Estimated by a model fitted to DFT

- R-3m Sb(0001) on P42/mnm RuO2(100): surrogate r²SCAN+rVV10 work of separation 0.76 J/m²
- Al(110) [Fm-3m]/SiO2(110) [I-42d]: surrogate r²SCAN+rVV10 (remark: this method failed a lab check: work of separation) work of separation 1.65 J/m²
- RuAl(110) [Pm-3m]/BaSb2O6(10-11) [P-31m]: surrogate r²SCAN+rVV10 (remark: this method failed a lab check: work of separation) work of separation 2.11 J/m²
- CdSe(11-20) [P63mc]/K2PtS2(001) [Immm]: surrogate r²SCAN+rVV10 work of separation 0.29 J/m²
- WSi2(001) [I4/mmm]/InGaAs2(001) [P-4m2] [zincblende (100)]: surrogate r²SCAN+rVV10 (remark: this method failed a lab check: work of separation) work of separation 1.43 J/m²
- TaSe3(001) [P21/m]/TiIr3(111) [Pm-3m]: surrogate r²SCAN+rVV10 work of separation 2.22 J/m²
- Pm-3m NdB6(111) on P63/mmc Hf2S(10-10): surrogate r²SCAN+rVV10 work of separation 1.59 J/m²
- SrPd5(10-10) [P6/mmm]/ZnSe(100) [F-43m]: surrogate r²SCAN+rVV10 (remark: this method failed a lab check: work of separation) work of separation 1.66 J/m²
- Ni(100) [Fm-3m]/TiSi2(001) [Fddd]: surrogate r²SCAN+rVV10 work of separation 5 J/m²
- HfTe2(0001) [P-3m1]/LaInO3(110) [Pnma]: surrogate r²SCAN+rVV10 (remark: this method failed a lab check: work of separation) work of separation 0.37 J/m²
- BeTe(110) [F-43m]/CuBr(110) [F-43m]: surrogate r²SCAN+rVV10 work of separation 0.8 J/m²
- Rh(111) [Fm-3m]/BAs(110) [F-43m]: surrogate r²SCAN+rVV10 (remark: this method failed a lab check: work of separation) work of separation 3.48 J/m²
- Ag3Sn(100) [Pmmn]/LaB6(111) [Pm-3m]: surrogate r²SCAN+rVV10 work of separation 1.3 J/m²
- NiF2(100) [P42/mnm]/RuSi(100) [P213]: surrogate r²SCAN+rVV10 work of separation 1.04 J/m²
- Ni(110) [Fm-3m]/Li(100) [Im-3m]: surrogate r²SCAN+rVV10 work of separation 2.71 J/m²
- AgScO2(01-12) [R-3m]/SnO2(100) [P42/mnm]: surrogate r²SCAN+rVV10 work of separation 1.26 J/m²
- Ni3P(110) [I-4]/GaSb(100) [F-43m]: surrogate r²SCAN+rVV10 (remark: this method failed a lab check: work of separation) work of separation 1.53 J/m²
- Nb(110) [Im-3m]/TaTe2(20-1) [C2/m]: surrogate r²SCAN+rVV10 work of separation 1.81 J/m²
- LaInO3(001) (orthorhombic perovskite type) with a Ce(111) overlayer: surrogate r²SCAN+rVV10 (remark: this method failed a lab check: a work of adhesion's change between two substrates) work of separation 3.29 J/m²
- KNdS2(0001) [R-3m]/CaMg2Bi2(10-11) [P-3m1]: surrogate r²SCAN+rVV10 work of separation 0.31 J/m²
- Mo3Si(100) [Pm-3n]/GeAsSe(001) [Pnna]: surrogate r²SCAN+rVV10 (remark: this method failed a lab check: work of separation) work of separation 2.14 J/m²
- Zr(10-10) [P63/mmc]/MgCu2(100) [Fd-3m]: surrogate r²SCAN+rVV10 work of separation 3.36 J/m²
- TiS2(0001) [P-3m1]/HgCdO2(11-1) [C2/m]: surrogate r²SCAN+rVV10 work of separation 0.46 J/m²
- ZrH2(101) [I4/mmm]/BaZnOS(110) [Cmcm]: surrogate r²SCAN+rVV10 (remark: this method failed a lab check: work of separation) work of separation 1.79 J/m²
- Er2O2Se(0001) [P-3m1]/WSe2(0001) [P63/mmc]: surrogate r²SCAN+rVV10 work of separation 0.36 J/m²
- Al(100) [Fm-3m]/SrRuO3(010) [Pnma]: surrogate r²SCAN+rVV10 work of separation 3.95 J/m²
- TiN(100) [Fm-3m]/MgMoN2(10-12) [P63/mmc]: surrogate r²SCAN+rVV10 (remark: this method failed a lab check: work of separation) work of separation 2.31 J/m²
- Ca(100) [Fm-3m]/CsCl(110) [Pm-3m]: surrogate r²SCAN+rVV10 (remark: this method failed a lab check: work of separation) work of separation 0.35 J/m²
- FeCo(110) [Pm-3m]/NaTmS2(10-14) [R-3m]: surrogate r²SCAN+rVV10 (remark: this method failed a lab check: work of separation) work of separation 1.72 J/m²
- HfB2(10-11) [P6/mmm]/Fe(100) [Im-3m]: surrogate r²SCAN+rVV10 work of separation 4.42 J/m²
- Y5Ge3(10-10) [P63/mcm]/Pt6Si5(001) [P21/m]: surrogate r²SCAN+rVV10 work of separation 3.27 J/m²
- Co(111) [Fm-3m]/BiOI(001) [P4/nmm]: surrogate r²SCAN+rVV10 (remark: this method failed a lab check: work of separation) work of separation 0.64 J/m²